Pt35SnS36 (Pmm2) by ML-r²SCANh -> predicted energy gap 0.86 eV
Ho3RhO6 (P312) by ML-r²SCAN -> shear modulus 58 GPa
OVRh₄ (Pmmm, orthorhombic), (114)-oriented surface by ML-RPBE -> E_ads(S) from RPBE -2.09 eV
Cu₃SbTe₃S (R3m, rhombohedral) by ML-r²SCAN -> shear modulus 19.9 GPa